Estimates for ideal, clean interfaces

formula	theory	remark	work of interfacial separation [J/m^2]
Pm-3n Cr3Si(110)/P-4m2 Si3Ge(112) [diamond structure (110)] stack	ML-estimated r²SCAN+rVV10	this method failed a lab check: work of separation	4.6
P4/mbm Ta3B2(100)/Pm-3m YAg(110) stack	ML-estimated r²SCAN+rVV10	-	3